Predictions of a model fitted to DFT for known or invented materials (not calculations):

Task: estimate the ML-hybrid DFT (HSE06) result for the (100) surface of rubidium tetrathiomolybdate (Rb2MoS4) (space group Pnma) (from the bulk band edges).
Answer: ionisation energy 5.66 eV

Q: What does ML-hybrid DFT (HSE06) give for YInS3 (100) (space group Pnma) (from the bulk band edges)?
A: The ionisation energy is 6.78 eV.

Q: What does ML-r2SCAN+rVV10 give for C2H8Mn2N2Se2 (012) (space group Pbca) (from the bulk band edges)?
A: The ionisation energy is 4.86 eV.

Q: What does ML-r2SCAN+rVV10 give for Ca3MgSe4 (011) (space group P-1) (from the bulk band edges)?
A: The ionisation energy is 5.06 eV.

Q: What does ML-DFT (r2SCAN) give for Bi2TeS6 (111) (space group Cmce) (from the bulk band edges)?
A: The ionisation energy is 5.52 eV.

Q: What does ML-DFT (r2SCAN) give for Rb2MgF4 (001) (space group I4/mmm) (from the bulk band edges)?
A: The ionisation energy is 6.39 eV.

Q: What does ML-hybrid DFT (HSE06) give for MgV2Ge2O9 (100) (space group P21212) (from the bulk band edges)?
A: The ionisation energy is 7.61 eV.

Task: estimate the ML-hybrid DFT (HSE06) result for the (10-1) surface of BaCdIn2Cu14O12 (space group Pc) (from the bulk band edges).
Answer: ionisation energy 5.18 eV

Task: estimate the ML-DFT (r2SCAN) result for Rb3AmO4 (010) (space group P2/c) (from the bulk band edges).
Answer: ionisation energy 2.31 eV

Q: What does ML-hybrid DFT (HSE06) give for the (0001) surface of PdSnF6 (space group R-3) (from the bulk band edges)?
A: The ionisation energy is 10.12 eV.

Task: estimate the ML-hybrid DFT (HSE06) result for Co2TaSbO6 (010) (space group P-1) (from the bulk band edges).
Answer: ionisation energy 5.92 eV

Q: What does ML-DFT (r2SCAN) give for SrAg2Te2 (0001) (space group P-3m1) (from the bulk band edges)?
A: The ionisation energy is 5.01 eV.

Q: What does ML-hybrid DFT (HSE06) give for Nb2Pd3S8 (010) (space group Pbam) (from the bulk band edges)?
A: The ionisation energy is 6.18 eV.

Task: estimate the ML-r2SCAN+rVV10 result for Ba2CaSnTe4 (001) (space group P2/m) (from the bulk band edges).
Answer: ionisation energy 3.15 eV

Task: estimate the ML-r2SCAN+rVV10 result for the (001) surface of C10H15NiNO9P2 (space group P-1) (from the bulk band edges).
Answer: ionisation energy 6.13 eV

Q: What does ML-hybrid DFT (HSE06) give for the (121) surface of Sr2YNi2GaO7 (space group Ima2) (from the bulk band edges)?
A: The ionisation energy is 5.12 eV.

Task: estimate the ML-DFT (r2SCAN) result for SmHfF7 (011) (space group P21/c) (from the bulk band edges) (remark: 4f levels left out).
Answer: ionisation energy 10.51 eV

Task: estimate the ML-DFT (r2SCAN) result for Ca4PuO6 (11-20) (space group R-3c) (from the bulk band edges).
Answer: ionisation energy 3.47 eV

Q: What does ML-r2SCAN+rVV10 give for the (11-1) surface of BaCa7Si14PdS36 (space group C2/m) (from the bulk band edges)?
A: The ionisation energy is 5.83 eV.

Q: What does ML-hybrid DFT (HSE06) give for RaSr3Si6B6O26 (001) (space group P-1) (from the bulk band edges)?
A: The ionisation energy is 7.81 eV.

Q: What does ML-DFT (r2SCAN) give for Na2HgGeS4 (102) (space group I-42m) (from the bulk band edges)?
A: The ionisation energy is 5.68 eV.

Task: estimate the ML-DFT (r2SCAN) result for the (10-1) surface of gadolinium pyrosilicate (Gd2Si2O7) (space group P21/c) (from the bulk band edges).
Answer: ionisation energy 7.42 eV

Q: What does ML-hybrid DFT (HSE06) give for NaLiPaCl6 (10-12) (space group P-31c) (from the bulk band edges)?
A: The ionisation energy is 6.71 eV.

Q: What does ML-DFT (r2SCAN) give for the (01-15) surface of rubidium magnesium hydride (RbMgH3) (space group R-3m) (from the bulk band edges)?
A: The ionisation energy is 4.83 eV.